The (221) surface of CuSn3 (Pm-3m) was studied in ML-DFT-r2SCAN, where its vacuum work function equals 4.18 eV. CaCu5-type Ni$_{5}$Y was studied in ML-DFT-r2SCAN, where its intrinsic resistivity at 300 K equals 12.0 micro-ohm cm. Within ML-r²SCAN+rVV10 with HSE06 band edges, the TiN (100)/1L-GaTe contact (remark: this method failed a lab check) is found to have a Schottky barrier height for electrons of 0.18 eV. Within ML-r²SCAN+rVV10, the Ag (111)–PdSi (111) (MnP structure) interface (remark: this method failed a lab check) is found to have a work of separation W$_{sep}$ of 2.16 J/m2. amorphous Al$_{2}$O$_{3}$–GeO$_{2}$–ZnO (23.5 mol% Al$_{2}$O$_{3}$, 44.4 mol% GeO$_{2}$, 32.1 mol% ZnO) was studied in ML-r²SCAN+rVV10 (remark: a learned potential made the glass), where its material density equals 4.20 g/cm3. amorphous B63Bi37 oxide was studied in ML-r²SCAN+rVV10 (remark: a learned potential made the glass), where its material density equals 5.55 g/cm3. Ca7Sn2Sb2 (R-3m) was studied in ML-DFT-HSE06, where its predicted energy gap equals 0.80 eV. Pb(001) on TaN-ended Ta2N(−12−11) (ε-Fe2N structure) was studied in ML-r²SCAN+rVV10 (remark: this method failed a lab check), where its work of separation W$_{sep}$ equals 1.86 J/m2. Within ML-DFT-r2SCAN, NbTaSi$_{2}$N$_{6}$ (P3m1) is found to have a ΔE$_{f}$ of -1.10 eV/atom. Within ML-r²SCAN+rVV10, 2L-SrMgP$_{2}$Te$_{6}$ (remark: this method failed a lab check) is found to have an ideal work of separation of 0.260 J/m2. Within ML-DFT-r2SCAN, PdRbCsO$_{2}$ (Immm) (temp. 300 K) is found to have an isotopically pure lattice thermal conductivity of 4.2 W/(m·K). One tin and one titanium atom with their lattice sites swapped in Sn$_{5}$Ti$_{6}$ (Ibam) (charge: 0) was studied in ML-DFT-r2SCAN, where its formation energy of a close antisite pair equals 2.33 eV.